Machine-learning estimates, not calculations

compound  method  work of separation [J/m²]
HfC(100) covered by Zr(10-11)  ML-predicted r²SCAN+rVV10  3.23
CoSi(110) covered by YbIn(100)  ML-predicted r²SCAN+rVV10  2.67